Values estimated by a neural network for real and hypothetical materials (not simulated directly)

ML-r²SCAN+rVV10 predicts that Y4SiTe3 [Cmmm] has a bare plasma frequency ω_pl of 3.4 eV.
ML-r²SCAN+rVV10 predicts that trigonal CaI₂·6H₂O [P321] has a predicted band gap of 4.0 eV.
ML-r2SCAN gives monoclinic Nb₅Te₄Rh₁₀S₂ [C2/c] a shear modulus μ of 37 GPa.
ML-r²SCAN on a learned potential's paths predicts that zirconium diffusion via vacancies in orthorhombic ZrRuO₄ [Cmmm] (ion charge: 1, path: the easiest) has a migration barrier of 2.5 eV.
ML-r²SCAN+rVV10 with HSE06 band edges gives aluminum on the tin site (Al(Sn)) in orthorhombic Ca₅Sn₂As₆ [Pbam] (remark: further charges may be stable) an ε(0/-1) − E_v of 0.0 eV.
an ML model of a learned potential gives glassy Sb₄₁Se₅₉ a ρ_mass of 5.2 g cm⁻³.
ML-r2SCAN gives Hf3Al on amorphous ZrO2 (remark: a learned potential made the glass; this method failed a lab check) a gate electrode EWF of 3.7 eV.
ML-r²SCAN+U predicts that Sr3Cr2O7 [Pmn21] has an effective hole mass of 6 mₑ.
ML-r2SCAN gives rhombohedral TiTa₃Ni₂C₂ [R3c] a formation energy per atom of -0.5 eV per atom.
ML-r2SCAN gives MgZr3Al [Cmcm] a bulk modulus K of 86 GPa.
ML-HSE06 + spin-orbit coupling gives the Cd₀.₅₆₂₅Zn₀.₄₃₇₅Se/ZnSe₀.₇₅S₀.₂₅ heterojunction on Si(001) (remark: this method failed a lab check) a VBO (Zn₀.₄₃₇₅Cd₀.₅₆₂₅Se relative to ZnS₀.₂₅Se₀.₇₅) of 0.3 eV.
an ML model of a learned potential gives amorphous Sb22Ge12Te50Se16 a ρ_mass of 5.5 g cm⁻³.
ML-r²SCAN with HSE06 band edges gives the oxygen self-interstitial (Oᵢ) in monoclinic Bi₃Ga₅O₁₂ [P2/m] (under the most favorable growth conditions for the defect) (remark: further charges may be stable) a defect formation energy with E_F halfway between the VBM and CBM of 0.9 eV.
ML-DD-RSH-CAM gives antisite tantalum on the copper sublattice (Ta(Cu)) in orthorhombic CuTaS₃ [Pnma] (remark: further charges may be stable) an ε(+1/0) − E_v of 1.1 eV.
ML-HSE06 predicts that orthorhombic SrHgVSe₄ [Ama2] has a predicted band gap of 1.4 eV.
ML-r²SCAN+rVV10 gives glassy Ge₃₇Sb₂₄Se₃₀W₉ (remark: a learned potential made the glass) a mass density ρ_m of 5.7 g cm⁻³.